Likewise, Tl$_2$Zr$_2$I$_3$F$_{13}$ possesses an ML-estimated formation enthalpy of -2.5 eV/atom.
The ML-estimated formation enthalpy of BiS$_{0.1}$Se$_{0.9}$I is -0.35 eV/atom at ambient temperature.
The ML-estimated formation enthalpy of Ta0.91Nb1.09CoO6 is roughly -2.64 eV per atom.
The room-temperature ML-estimated formation enthalpy of Br$_3$N comes to 0.14 eV/atom.
Quick answer: MgI$_3$ has a room-temperature ML-estimated enthalpy of formation of -1.16 eV/atom.
Specification: ML-estimated enthalpy of formation from the elements of CrCa2CoO6, -2.22 eV/atom
TaCsF$_6$? ML-estimated energy of formation is -3.4 eV/atom.